Calculated results with some random noise added

wurtzite AlN (space group P63mc), complex of Ca substituting for Al and Li replacing an Al atom by approximate HSE06 -> fixed-charge binding energy (q = -3) -0.73 eV
4H-SiC, nearest-neighbor pair of a nitrogen interstitial and a carbon interstitial by approximate HSE06 (remark: N_i can rearrange into a lower defect) -> fixed-charge binding energy for C_i(0) + N_i(-1) → C_i–N_i(-1) 3.27 eV
α-quartz SiO2, vacant O site paired with substitutional Ge on the Si site at nearest-neighbour distance by approximate HSE06 -> binding energy of the pair in charge state -1 1.55 eV
beta-Ga2O3 (space group C2/m), complex of a Fe atom occupying a Ga site and Zr replacing a Ga atom by approximate HSE06 -> binding energy (positive if they attract) (Fe_Ga(-1) + Zr_Ga(+1) → Fe_Ga–Zr_Ga(0)) 0.37 eV